Y3NdBa3O9 (space group C2/m) by ML-r²SCAN (remark: without LO-TO splitting) → top zone-centre optical mode 609 cm⁻¹
Nb3Pb deposited on GaAs(110) by ML-r²SCAN → interface energy E_int 0.5 J/m²
SrTi0.25Ge0.75O3/BaGeO3 heterojunction, pseudomorphic on LaAl0.5Lu0.5O3(001) by an ML model of a dielectric-dependent hybrid + spin-orbit coupling (remark: this method failed a lab check) → valence-band offset (SrTi0.25Ge0.75O3 minus BaGeO3) 0.0 eV
Fm-3m ZrN(100) on I4/mmm Ba2SnO4(001) by ML-r2SCAN+rVV10 with HSE06 band edges (remark: this method failed a lab check) → Schottky barrier to the conduction band 0.1 eV